Surrogate-model predictions

Within ML-r2SCAN+rVV10, titanium disilicide (010) (Cmcm) on rhombohedral RbSmS2(11-20) (remark: this method failed a lab check: work of separation) is found to have a work of separation of 1.37 J/m².
Within ML-r2SCAN+rVV10, tetragonal iridium oxide (100) on orthorhombic V3B4(001) is found to have a work of separation of 5.3 J/m².
Within ML-r2SCAN+rVV10, orthorhombic barium zinc oxysulfide (011) on trigonal CaMg2Bi2(0001) is found to have a work of separation of 1.02 J/m².
Within ML-r2SCAN+rVV10, orthorhombic zirconium digermanide (021) on tetragonal tantalum arsenide (103) is found to have a work of separation of 1.67 J/m².
cubic LiGa(110) on cubic copper(111) was studied in ML-r2SCAN+rVV10, where its work of separation equals 2.39 J/m².
cubic TmIn3(100) on cubic ErMg(110) was studied in ML-r2SCAN+rVV10, where its work of separation equals 2.2 J/m².
hexagonal AuSn(10-11) on rhombohedral barium hexafluorosilicate (11-20) was studied in ML-r2SCAN+rVV10 (remark: this method failed a lab check: work of separation), where its work of separation equals 0.32 J/m².
Within ML-r2SCAN+rVV10, cubic LaMg3(110) on orthorhombic zirconium digermanide (010) is found to have a work of separation of 2.58 J/m².
cubic niobium(111) on cubic yttrium phosphide (100) was studied in ML-r2SCAN+rVV10, where its work of separation equals 2.24 J/m².
Within ML-r2SCAN+rVV10, Fd-3m La2Sn2O7(100) on F-43m AlP(100) is found to have a work of separation of 4.07 J/m².
the cadmium(0001)/monoclinic tungsten trioxide-type tungsten trioxide (010) interface was studied in ML-r2SCAN+rVV10 (remark: this method failed a lab check: a work of adhesion's change between two substrates), where its work of separation equals 0.49 J/m².
the calcium(001)/B-type pentoxide-type niobium pentoxide (110) interface was studied in ML-r2SCAN+rVV10 (remark: this method failed a lab check: a work of adhesion's change between two substrates), where its work of separation equals 2.31 J/m².
hexagonal niobium digermanide (10-10) on hexagonal LaZn5(10-10) was studied in ML-r2SCAN+rVV10, where its work of separation equals 2.95 J/m².
Within ML-r2SCAN+rVV10, P63/mcm Ta5N6(10-10) on P42/nmc HfO2(001) (remark: this method failed a lab check: work of separation) is found to have a work of separation of 2.83 J/m².
Within ML-r2SCAN+rVV10, orthorhombic barium metasilicate (001) on orthorhombic germanium monosulfide (100) is found to have a work of separation of 0.52 J/m².
Pnma YAlO3(110) on C2/c LiTa3O8(010) was studied in ML-r2SCAN+rVV10, where its work of separation equals 2.37 J/m².